Estimated by a model fitted to DFT

We ran estimated r2SCAN+rVV10 on I4/m Zr5Te4(110) covered by P6/mmm VB2(10-11) and found that its interfacial work of separation is 1.57 J/m2. When Fd-3m ZnGa2O4(110) covered by C2/m BaBiO3(10-1) is calculated with estimated r2SCAN+rVV10, the interfacial work of separation is 1.67 J/m2. When P6/mmm LaGa2(0001) covered by P6/mmm NbAu2(10-10) is calculated with estimated r2SCAN+rVV10, the interfacial work of separation is 3.49 J/m2. When P41212 MgAs4(101) covered by P4/nmm NdSF(001) is calculated with estimated r2SCAN+rVV10, the interfacial work of separation is 0.65 J/m2. We ran estimated r2SCAN+rVV10 on Pnma SrCaSi(001) covered by P63mc CdS(0001)A and found that its interfacial work of separation is 1.43 J/m2. When P6/mmm LaCu2(0001) covered by Fm-3m Pd(110) is calculated with estimated r2SCAN+rVV10, the interfacial work of separation is 4.2 J/m2. We ran estimated r2SCAN+rVV10 on I41/amd Sn(100) on P63/mmc Ti2AlN(0001) and found that its interfacial work of separation is 3.39 J/m2. When Fm-3m MgS(100) covered by Fm-3m HoAs(100) is calculated with estimated r2SCAN+rVV10 (remark: this method failed a lab check: work of separation), the interfacial work of separation is 0.55 J/m2.